Estimates, from a fitted model

Columns: ML-estimated high-frequency relative permittivity; ML-estimated bandgap [eV]
BaCsF₃ is 2.14 9.84
Sc₂BaAl₂O₇ is 3.49 5.43
Zn₀.₇₅Ni₀.₂₅O is 4.41 3.44
Pt₂Al₂Sr₂O₉ is 4.18 2.37
Co0.15Mn0.85Bi2Te4 is 23.0 0.17
MgBa₂P₂ is 7.6 1.37
SnIn₂Zn₅Te₉Se₄ is 8.3 1.20
Ti₄Zn₃SrO₁₂ is 5.4 3.06